Properties predicted by machine learning for materials that may not exist.

1. Ca3 N6 Ti2 Zr1 (C2/m, no. 12): ML-DFT (r2SCAN) ionic permittivity 144
2. ordered Ca2Ge0.5Si0.5 (P4/mmm, no. 123): ML-DFT (r2SCAN) ionic permittivity 7.3
3. Ag2 Ga2 O3 S1 (C2, no. 5): ML-DFT (r2SCAN) ionic permittivity 5.3
4. Br2 Mo1 O2 (Cc, no. 9): ML-r2SCAN and r2SCAN+rVV10 ionic permittivity 2.67
5. CdMg4Se4S (Imm2): ML-DFT (r2SCAN) ionic permittivity 2.70
6. As3 Sr2 Zn2 (C2/m, no. 12): ML-DFT (r2SCAN) ionic permittivity 7.8
7. Ag1 B1 Se2 (I-42d, no. 122): ML-DFT (r2SCAN) ionic permittivity 2.16
8. At2 Hg3 Se2 (I2_13, no. 199): ML-r2SCAN and r2SCAN+rVV10 ionic permittivity 8.9
9. Al1 Bi2 Cu1 S5 (Pnma, no. 62): ML-r2SCAN and r2SCAN+rVV10 ionic permittivity 16.5
10. ringwoodite (Mg2SiO4): ML-DFT (r2SCAN) ionic permittivity 4.8
11. Au4 Mn1 O7 Si2 (C2, no. 5): ML-r2SCAN and PBEsol+U ionic permittivity 3.37
12. Cr1 Cu1 F6 Li1 (P-31c, no. 163): ML-r2SCAN and HSE06 ionic permittivity 4.46
13. Ca2SnSe3F2 (Pnma): ML-r2SCAN and r2SCAN+rVV10 ionic permittivity 9.0
14. Li2 Mg1 Se4 Sn1 (P2_1, no. 4): ML-r2SCAN and r2SCAN+rVV10 ionic permittivity 2.51
15. Ba15 Bi10 Mo3 O45 Se2 (P-1, no. 2): ML-DFT (r2SCAN) ionic permittivity 47
16. Be1 Rb6 Se4 (P6_3mc, no. 186): ML-r2SCAN and r2SCAN+rVV10 ionic permittivity 3.10
17. Cu1 K4 O2 Rb1 Se1 (P4/mmm, no. 123): ML-r2SCAN and r2SCAN+rVV10 ionic permittivity 4.6
18. Ac1 H2 La1 N2 Na2 O2 (P-3m1, no. 164): ML-DFT (r2SCAN) ionic permittivity 19.1
19. Mg1 Sc2 Se6 W1 (P1, no. 1): ML-r2SCAN and r2SCAN+rVV10 ionic permittivity 8.1
20. In2 La1 Sc1 Se4 (P2/m, no. 10): ML-r2SCAN and r2SCAN+rVV10 ionic permittivity 31.3
21. Cd1 Cr2 O6 Ti1 (R3, no. 146): ML-r2SCAN+U and HSE06 ionic permittivity 11.5
22. CdAlH5 (P21/c): ML-DFT (r2SCAN) ionic permittivity 6.6
23. MgTe2O5 (Pbcn): ML-DFT (r2SCAN) ionic permittivity 10.3
24. Ca3 Cr1 Na3 P4 (P6_3mc, no. 186): ML-DFT (r2SCAN) ionic permittivity 7.1
25. N1 O1 V1 (P2_1/c, no. 14): ML-DFT (r2SCAN) ionic permittivity 19.3
26. Al1 H5 Sr1 (P2_1/c, no. 14): ML-DFT (r2SCAN) ionic permittivity 7.8
27. AgZn2BS4 (I-42m): ML-DFT (r2SCAN) ionic permittivity 2.86
28. Al1 Cu1 F7 Ga1 (Cc, no. 9): ML-DFT (r2SCAN) ionic permittivity 4.56
29. Cs2La6N2Te7 (C2/m): ML-r2SCAN+rVV10 and PBEsol ionic permittivity 9.3
30. Fe2(SeO4)3 (P21/c): ML-r2SCAN+U and HSE06 ionic permittivity 6.0
31. Cr2 O8 Rh1 Tl1 (Imma, no. 74): ML-DFT (r2SCAN) ionic permittivity 6.3
32. Ac1 Fr1 Po2 (R-3m, no. 166): ML-r2SCAN and r2SCAN+rVV10 ionic permittivity 5.7